According to ML-DFT-r2SCAN, Ba₂MgTe₃O₁₂ (space group R3̄m) has a static dielectric constant of 12.9.